A fitted model's guesses for possibly hypothetical materials (not simulated directly).

| Compound | Space group | Case | Method | Remark | Result |
|---|---|---|---|---|---|
| Mn2W | P6_3/mmc | (11-20) face | an ML model of the study of adsorption in HSE06 (starting from r²SCAN's structures) | - | E_ads(S) from HSE06 -2.82 eV |
| Mo5Li5As5Se2S3 | P6_3mc | (10-10) face | ML-r²SCAN+rVV10 | - | ionization potential 4.15 eV |
| InTm2Na3Se6 | C2/m | Se-site Cl (Cl_Se) | ML-r²SCAN+rVV10 with HSE06 band edges | further charges may be stable; 4f levels left out | (0/-) charge transition level above the VBM 2.12 eV |
| CaFe2O2(MnO4)2 | C2/m | - | ML-r²SCAN+U | - | CBM effective mass 3.0 m_e |
| In5Te40Se55 glass (at.%) | - | - | ML-r²SCAN with HSE06's shift | a learned potential made the glass; this method failed a lab check | estimated Tauc band gap 0.80 eV |
| ZnZrHfMg | P4mm | - | ML-r2SCAN | - | modulus of rigidity (G) 43.8 GPa |
| Mo7VN12 | Cm | (130) face | ML-r2SCAN | - | surface energy per unit area 2.11 J m⁻² |
| (Al2O3)0.378(ZnO)0.425(Ga2O3)0.11(P2O5)0.087 glass | - | - | ML-r2SCAN | a learned potential made the glass | static relative permittivity 8.9 |
| As2C3N6 | C2/m | - | ML-r²SCAN+rVV10 | - | modulus of rigidity (G) 11.7 GPa |
| Zn on amorphous Al2O3 with 4.5 O/nm² between them | - | - | ML-r2SCAN | a learned potential made the glass | work of separation W_sep without relaxation 2.53 J m⁻² |
| interface of Sr0.5Pb0.5HfO3 with Ba0.5Pb0.5HfO3 on SrZr0.5Ti0.5O3(001) | - | - | an ML model of a dielectric-dependent hybrid + spin-orbit coupling | this method failed a lab check | barrier height for electrons going from the first layer to the second layer -0.33 eV |
| Zn4P6S18 | C2/m | S-site Sb (Sb_S), in the growth that favours it most | ML-r²SCAN+rVV10 with HSE06 band edges | further charges may be stable | defect formation enthalpy with the Fermi energy at midgap 1.95 eV |
| ThCl4 | I41/amd | Ta on Th's site, in the growth that favours it most | ML-r²SCAN+rVV10 with HSE06 band edges | further charges may be stable | defect formation enthalpy with the Fermi energy at midgap 1.66 eV |
| InIrCa4 | F-43m | - | ML-r2SCAN | - | compression modulus 38.0 GPa |
| In7Li5Te9S4 | Cc | Te-site I (I_Te) | ML-r²SCAN+rVV10 with HSE06 band edges | further charges may be stable | (0/-) charge transition level above the VBM 1.80 eV |
| two-layer AgGa2Se2O6F6 | - | - | ML-r²SCAN+rVV10 | this method failed a lab check | separation work 0.330 J m⁻² |
| HgZrScB3 | P-3m1 | (10-12) face | ML-r2SCAN | - | work function Φ 3.78 eV |
| ZrMnCuS4 | Imma | - | ML-HSE06 | - | estimated VBM–CBM gap 0.00 eV |
| Ce6SiO12 | R-3 | - | ML-r2SCAN | - | modulus of rigidity (G) 61 GPa |
| InAu2Sr | P6_3/mmc | - | ML-r2SCAN | - | estimated VBM–CBM gap 0.00 eV |
| GaFeRu2 | P4/mmm | (001) face | ML-r2SCAN | - | work function Φ 4.33 eV |
| ZrPtCl6 | R-3 | - | ML-r²SCAN+U and HSE06 | - | static dielectric constant 7.0 |
| Hf0.69Y0.31O0.738N0.738 glass | - | - | ML-r²SCAN+rVV10 | a learned potential made the glass | Young's modulus (Y) 141 GPa |
| CrVBGe | F-43m | - | ML-r²SCAN, quasi-harmonic to first order | - | αV/3 at room temperature (r2SCAN) 9.6 ×10⁻⁶ K⁻¹ |
| LaPdSe | P2_13 | (110) face | ML-r2SCAN | - | work function Φ 3.16 eV |
| PdNi2Se | R-3m | - | ML-r²SCAN+rVV10 | - | ωp 3.95 eV |
| Tm(10-10) (P6_3/mmc)/ZnS(110) (F-43m) interface | - | - | ML-r²SCAN+rVV10 with HSE06 band edges | this method failed a lab check; 4f levels left out | n-type SBH 1.04 eV |
| SnPdBaSb | Cmcm | - | ML-r²SCAN+rVV10 | - | E_form -0.87 eV atom⁻¹ |
| W2NbAl | P4/mmm | - | ML-PBEsol + spin-orbit coupling | - | resistivity ρ at 300 K 24.0 μΩ-cm |
| Mo3Ni2Tm2Ca4O17 | Pbca | - | ML-r²SCAN+U | - | mh* 9.2 m_e |
| scandium nitride (ScN) | F-43m | N-site S (S_N), in the growth that favours it most | ML-r²SCAN with HSE06 band edges | further charges may be stable | defect formation enthalpy with the Fermi energy at midgap 0.15 eV |
| C6H16Pd2N2Se5 | C2/c | - | ML-r²SCAN+rVV10 | - | mh* 3.5 m_e |